Surrogate-model predictions (not simulated directly).

With ML-DFT-r2SCAN, we obtain for amorphous Zr85B8La7 (remark: a learned potential made the glass) a density of 6.4 g/cm³.
Calculations on vacancy-mediated O self-diffusion in monoclinic Na2Th(PO4)2 (C2/c) (ion charge: -2, path: the easiest) with ML-r2SCAN on a learned potential's paths yield a migration barrier of 0.4 eV.
With an ML model of a dielectric-dependent hybrid+SOC, we obtain for the BaSnO3/SrHf0.5Ti0.5O3 heterojunction, coherently strained to (001)-oriented BiSc0.75Lu0.25O3 (remark: this method failed a lab check) an electron barrier from the first layer into the second of 1.7 eV.
Calculations on orthorhombic K2Ho9AgO15 (Fddd) with ML-DFT-r2SCAN (remark: 4f levels left out) yield a predicted band gap of 3.0 eV.
With ML-r2SCAN+rVV10, we obtain for La3NSe3 (P21/c) a hole mass of 1.6 m_e.
With ML-DFT-r2SCAN, we obtain for orthorhombic RbSb(SO4)F2 (Pna21) an electronic permittivity of 2.6.
Calculations on Be6ZnCuPd (Pmmm) with ML-DFT-r2SCAN yield a resistivity at 300 K of 9 μΩ cm.
Calculations on trigonal BaAgZn2Al2 (P-3m1) with ML-DFT-r2SCAN yield a shear modulus of 32 GPa.
Calculations on the Nb (110)/ScN (001) (rock salt type) interface with ML-r2SCAN+rVV10 (remark: this method failed a lab check) yield a work of separation of 2.1 J/m².
Calculations on trigonal Ti4WRh3 (P3m1) with ML-DFT-r2SCAN yield a bulk modulus of 202 GPa.
With ML-r2SCAN+rVV10 with HSE06 band edges, we obtain for a TaB (001) (Cmcm)/BN (0001) (P63/mmc) stack (remark: this method failed a lab check) an electron barrier of 1.9 eV.
Calculations on a film of LuB2 on H-terminated diamond (100) with ML-r2SCAN with HSE06 band edges (remark: this method failed a lab check) yield an electron barrier of 4.6 eV.